This document contains no calculations or measurements, only machine-learned estimates of what each named method would give. Some random noise has been added.

With exchange and correlation described by ML-estimated r2SCAN, the interface segregation energy (lowest-energy interface site minus semiconductor bulk site) for a substitutional P atom at an interface site in the Pd5B2/Si(001) stack (remark: an idealized interface) is -0.87 eV.
Turning to the Ir/Si(001) heterointerface hosting the B_i defect (remark: an idealized interface), the ML-estimated r2SCAN segregation energy (dopant energy at the best interface site minus that inside the semiconductor) amounts to -3.95 eV.
The energy of segregation (dopant at the optimal interface site minus dopant in the semiconductor) that ML-estimated r2SCAN assigns to a single Sb atom replacing Si sitting between the RuO2 (rutile type) film and the SiGe(001) surface (remark: an idealized interface) is about -1.14 eV.
For a single Fe interstitial sitting between the Hf2Si film and the SiGe(001) surface (remark: an idealized interface), we find the ML-estimated r2SCAN best-site segregation energy (interface minus semiconductor interior) to be about -2.1 eV.
Note that the ML-estimated r2SCAN interface segregation energy (referenced to the dopant inside the semiconductor, negative if the best interface site attracts it) for one Be atom in place of a host Si atom at the interface between Au3Zn and Si(111) (remark: an idealized interface) is -0.6 eV.
The ML-estimated r2SCAN minimum segregation energy (interface minus semiconductor interior, at the most favourable site) for the amorphous Dy2O3/SiGe(001) heterointerface hosting a single Zn atom replacing Si (remark: an idealized interface; a learned potential made the glass) is about -0.2 eV.
Going by ML-estimated r2SCAN, the segregation energy per dopant atom for Mg on a host lattice site at the junction of TiAl (L10) and Si(110) (remark: an idealized interface) should be about -3.0 eV.
When the ScAl3/Si(110) interface with one Cl atom in an interstitial position (remark: an idealized interface) is treated with ML-estimated r2SCAN, the interface segregation energy is about -3.62 eV.
Applied to Al substituting for Ge at the Ge(111) face beneath a layer of ZrMo2 (remark: an idealized interface), ML-estimated r2SCAN gives the solute segregation energy (energy with the dopant at its preferred interface site less that with it in the semiconductor) as -0.8 eV.
Note that the ML-estimated r2SCAN interface segregation energy (referenced to the dopant inside the semiconductor, negative if the best interface site attracts it) for substitutional In on the Si site where HfRh3 meets Si(110) (remark: an idealized interface) is about -1.8 eV.
In the case of Pd at an interstitial site at an interface site in the PdIn/Ge(001) stack (remark: an idealized interface), the segregation energy (final minus initial energy as the dopant leaves the semiconductor interior for the best interface site) from ML-estimated r2SCAN is -2.0 eV.
ML-estimated r2SCAN puts the solute segregation energy (energy with the dopant at its preferred interface site less that with it in the semiconductor) for an extra Sc atom between lattice sites at an interface site in the TaPd2 (relaxed from COD 1523675)/Ge(110) stack (remark: an idealized interface) at -3.0 eV.
The value we adopt for the ML-estimated r2SCAN segregation energy (energy change on moving the dopant from inside the semiconductor to its most stable interface site) of one Zn atom in an interstitial position at the interface that Si(001) forms with Sc3Si5 (remark: an idealized interface) is -2.0 eV.
With ML-estimated r2SCAN, the interface segregation energy (lowest-energy interface site minus semiconductor bulk site) for interstitial Co at the interface that Si(001) forms with Sc2Pt (remark: an idealized interface) is about -2.06 eV.
The predicted interface segregation energy (referenced to the dopant inside the semiconductor, negative if the best interface site attracts it) for one S atom in an interstitial position sitting between the Ti2Ga3 film and the Ge(111) surface (remark: an idealized interface), using ML-estimated r2SCAN, is -1.96 eV.
Going by ML-estimated r2SCAN, the bulk-to-interface transfer energy (dopant energy at the best interface site minus that in the semiconductor) for an interstitial B atom at the interface that SiGe(001) forms with amorphous Dy0.9Si0.1O1.55 (remark: an idealized interface; a learned potential made the glass) should be -7.55 eV.
ML-estimated r2SCAN | Ti3Sb on Si(001) with interstitial Li at the interface (remark: an idealized interface) | energy of segregation (dopant at the optimal interface site minus dopant in the semiconductor) | -0.5 eV
